1. cubic PdCu₃(100)/cubic ZnS(110): ML-r²SCAN+rVV10 with HSE06 band edges (remark: this method failed a lab check) n-type barrier height 1.46 eV
2. Cd₀.₃₁₂₅Mg₀.₆₈₇₅S/Hg₀.₆₂₅Zn₀.₃₇₅S, coherently strained to (110)-oriented GaAs: ML-HSE06 + spin-orbit coupling (remark: this method failed a lab check) VBM of Cd₀.₃₁₂₅Mg₀.₆₈₇₅S relative to Hg₀.₆₂₅Zn₀.₃₇₅S -1.00 eV
3. trigonal Ge3 S1 Te2 (#164): ML-r²SCAN high-frequency dielectric constant ε_∞ (r2SCAN) 31.7
4. orthorhombic Si2 Ti1 (#63), Si_Ti + Ti_Si antisite pair, charge: 0: ML-r²SCAN E_f (close antisite pair) 3.78 eV